TaIr3 (Pm-3m), Ir and Ta on each other's sites, charge: 0 | ML-DFT-r2SCAN | defect formation energy E_form of a closely spaced antisite pair: 4.1 eV
Ag2GaAl3 (P63/mmc), Ga and Ag on each other's sites, charge: 0 | ML-DFT-r2SCAN | defect formation energy E_form of a closely spaced antisite pair: 0.2 eV
Ba5Hf2N6 (P-1), Ba/Hf site exchange, charge: 0 | ML-DFT-r2SCAN | defect formation energy E_form of a closely spaced antisite pair: 2.5 eV
GePTe3 (P-31m), P/Te site exchange, charge: 0 | ML-r2SCAN+rVV10 | defect formation energy E_form of a closely spaced antisite pair: 0.8 eV
AuAl3 (I4/mmm), Al/Au site exchange, charge: 0 | ML-DFT-r2SCAN | defect formation energy E_form of a closely spaced antisite pair: 0.7 eV
Zn2FeGe3 (P4/mmm), Zn/Fe site exchange, charge: 0 | ML-DFT-r2SCAN | defect formation energy E_form of a closely spaced antisite pair: 0.7 eV
NaSbO2(OH)2 (P21/c), Na/H site exchange, charge: 0 | ML-DFT-r2SCAN | defect formation energy E_form of a closely spaced antisite pair: 1.7 eV
AgSn (P63/mmc), Ag/Sn site exchange, charge: 0 | ML-DFT-r2SCAN | defect formation energy E_form of a closely spaced antisite pair: 0.9 eV
HfZr2C (R-3m), Zr/C site exchange, charge: 0 | ML-DFT-r2SCAN | defect formation energy E_form of a closely spaced antisite pair: 5.6 eV
Ti2Fe4Ge5 (Ibam), Fe and Ti on each other's sites, charge: 0 | ML-DFT-r2SCAN | defect formation energy E_form of a closely spaced antisite pair: 1.0 eV
Y5PdAl4 (P4/mmm), Al and Pd on each other's sites, charge: 0 | ML-DFT-r2SCAN | defect formation energy E_form of a closely spaced antisite pair: 0.3 eV
Fe2Zn11 (I-43m), Fe and Zn on each other's sites, charge: 0 | ML-DFT-r2SCAN | defect formation energy E_form of a closely spaced antisite pair: 0.1 eV
Ti4Ge3Si (P21/m), Ge and Si on each other's sites, charge: 0 | ML-DFT-r2SCAN | defect formation energy E_form of a closely spaced antisite pair: 0.0 eV
CaTi2O6 (C2/m), Ca/Ti site exchange, charge: 0 | ML-DFT-r2SCAN | defect formation energy E_form of a closely spaced antisite pair: 2.4 eV
ZrTi2SnN (Cmcm), Zr/Sn site exchange, charge: 0 | ML-DFT-r2SCAN | defect formation energy E_form of a closely spaced antisite pair: 3.1 eV
ReNiAl4 (Pmma), Al/Re site exchange, charge: 0 | ML-DFT-r2SCAN | defect formation energy E_form of a closely spaced antisite pair: 2.1 eV
BaGa (Cmcm), Ba and Ga on each other's sites, charge: 0 | ML-DFT-r2SCAN | defect formation energy E_form of a closely spaced antisite pair: 2.7 eV
SrLi2ZrNbP3 (R-3m), Nb/Sr site exchange, charge: 0 | ML-DFT-r2SCAN | defect formation energy E_form of a closely spaced antisite pair: 3.5 eV
Sr2Te5O9 (P4/mmm), Sr/Te site exchange, charge: 0 | ML-DFT-r2SCAN | defect formation energy E_form of a closely spaced antisite pair: 1.8 eV
RhZnP (F-43m), P/Rh site exchange, charge: 0 | ML-DFT-r2SCAN | defect formation energy E_form of a closely spaced antisite pair: 1.5 eV
Ti3PS4 (Pmn21), P/S site exchange, charge: 0 | ML-DFT-r2SCAN | defect formation energy E_form of a closely spaced antisite pair: 1.2 eV
Y2Cu3Si (Fmmm), Cu/Si site exchange, charge: 0 | ML-DFT-r2SCAN | defect formation energy E_form of a closely spaced antisite pair: 0.4 eV
IrIn (Pnma), Ir/In site exchange, charge: 0 | ML-DFT-r2SCAN | defect formation energy E_form of a closely spaced antisite pair: 2.1 eV
Ni2ZrSb (P63/mmc), Ni and Sb on each other's sites, charge: 0 | ML-DFT-r2SCAN | defect formation energy E_form of a closely spaced antisite pair: 3.1 eV